Estimates for ideal, clean interfaces

Formula & Theory & Remark & Work of separation [J/m²] \\
\hline
Immm Nb3B4(001) on P4/mbm RbAlF4(100) & ML-predicted r2SCAN+rVV10 & this method failed a lab check: work of separation & 0.65 \\
film of Pm-3m FeRh(100) on Fm-3m Ba2MgWO6(100) & ML-predicted r2SCAN+rVV10 & this method failed a lab check: work of separation & 3.7 \\
film of P63/mmc Ti2AlN(0001) on Fm-3m Ar(111) & ML-predicted r2SCAN+rVV10 & this method failed a lab check: work of separation & 0.21 \\
film of P63/mmc AuSn(0001) on Cmcm TlI(001) & ML-predicted r2SCAN+rVV10 & this method failed a lab check: work of separation & 0.71 \\
film of R-3m As(0001) on I4/mmm Ca4P2O(001) & ML-predicted r2SCAN+rVV10 & this method failed a lab check: work of separation & 0.53 \\
film of Pm-3n V3Ge(111) on Fm-3m Ac(111) & ML-predicted r2SCAN+rVV10 & - & 2.72 \\
film of Fm-3m Rh2P(111) on Cmcm BaZnOS(001) & ML-predicted r2SCAN+rVV10 & this method failed a lab check: work of separation & 0.82 \\
Pnma Fe3C(110) on Fm-3m K2Se(111) & ML-predicted r2SCAN+rVV10 & this method failed a lab check: work of separation & 0.79 \\